Predictions of a model fitted to DFT for known or invented materials

Calculations on a (21-31)-oriented K₃ScBr₆ surface (R-3, no. 148) (from the bulk band edges) with ML-HSE06 hybrid DFT yield an electron affinity of 2.00 eV.
Calculations on a (011) slab of Rb₂BiCrO₄(SbO₄) (Ibca, no. 73) (from the bulk band edges) with ML-r2SCAN meta-GGA yield an electron affinity of 3.13 eV.
Calculations on the (0001) surface of Ba4Sb2O9 (P-3m1) (from the bulk band edges) with ML-r2SCAN meta-GGA yield an electron affinity of 0.36 eV.
Calculations on the (110) surface of Ba2VN3 (Cmc21) (from the bulk band edges) with ML-r2SCAN meta-GGA yield an electron affinity of 0.52 eV.
Calculations on a (221)-oriented B1 calcium polonide surface (from the bulk band edges) with ML-r2SCAN meta-GGA yield an electron affinity of 2.77 eV.
Calculations on the (0001) surface of MgTiN2 (P63/mmc) (from the bulk band edges) with ML-r2SCAN meta-GGA yield an electron affinity of 1.75 eV.
Calculations on a (010)-oriented K₂In₂As₃ surface (C2/m, no. 12) (from the bulk band edges) with ML-HSE06 hybrid DFT yield an electron affinity of 2.94 eV.
With ML-r²SCAN+rVV10, we obtain for the (010) surface of Ba2ZnSb2 (Ibam) (from the bulk band edges) an electron affinity of 2.42 eV.
With ML-r²SCAN+rVV10, we obtain for a (100)-oriented Pb₂SbAlS₅ surface (Cmc2₁, no. 36) (from the bulk band edges) an electron affinity of 3.78 eV.
With ML-HSE06 hybrid DFT, we obtain for the (112) surface of Sr3Al2P4 (C2/c) (from the bulk band edges) an electron affinity of 2.04 eV.
With ML-r2SCAN meta-GGA, we obtain for a (110)-oriented Ag₃Sc(VO₄)₂ surface (C2/m, no. 12) (from the bulk band edges) an electron affinity of 4.33 eV.
With ML-HSE06 hybrid DFT, we obtain for a (01-12)-oriented Co₄Ge₃Sb₆Se₃ surface (R-3, no. 148) (from the bulk band edges) an electron affinity of 4.11 eV.
Calculations on the (001) surface of YS2 (P21) (from the bulk band edges) with ML-r²SCAN+rVV10 yield an electron affinity of 4.76 eV.
Calculations on a (13-3)-oriented AgInSeO surface (Cc, no. 9) (from the bulk band edges) with ML-r²SCAN+rVV10 yield an electron affinity of 5.42 eV.
Calculations on a (10-11)-oriented SrAgAs surface (P6₃/mmc, no. 194) (from the bulk band edges) with ML-r²SCAN+rVV10 yield an electron affinity of 2.49 eV.
With ML-r²SCAN+rVV10, we obtain for a (0001)-oriented Rb₂CeCl₆ surface (P-3m1, no. 164) (from the bulk band edges) an electron affinity of 5.47 eV.